Estimates for ideal, clean interfaces

Compound, Functional, Remark, Work of separation W_sep [J/m²]
I4/mcm CuAl₂ (101)/P-3m1 SrMg₂Bi₂ (10-11) stack, estimated r2SCAN+rVV10, this method failed a lab check: work of separation, 0.89
P-6m2 WN (0001)/P2₁/m MoTe₂ (001) stack, estimated r2SCAN+rVV10, -, 1.61
Pm-3m ScPd₃ (110)/Pnma Pd₃B (001) stack, estimated r2SCAN+rVV10, -, 3.07
R-3m RbHoSe₂ (10-14)/R-3m RbErO₂ (10-14) stack, estimated r2SCAN+rVV10, -, 0.67
Fm-3m CoSi₂ (110)/Fd-3m LuRh₂ (110) stack, estimated r2SCAN+rVV10, -, 4.17
P4/mmm NbRu (101)/Fd-3m LaPt₂ (110) stack, estimated r2SCAN+rVV10, -, 3.63
P-3m1 Ti₂O (0001)/P-3m1 Sb₂Te (0001) stack, estimated r2SCAN+rVV10, -, 1.97
Ni₂B (112)–Ni (001) interface, estimated r2SCAN+rVV10, "this method has passed no lab check, and failed one on pairs that react", 4.43
P4₂/mnm ZnF₂ (100)/Fm-3m Mg₂Si (111) stack, estimated r2SCAN+rVV10, -, 0.96
P63mc AlN(0001)B on 6H SiC(0001)A, estimated r2SCAN+rVV10, -, 7.13
R-3m YOF (01-12)/P6₃/mmc WS₂ (0001) stack, estimated r2SCAN+rVV10, -, 0.33
Aem2 Bi2TeO5(100) on P-4m2 Si3Ge(110) [diamond structure (100)], estimated r2SCAN+rVV10, -, 1.16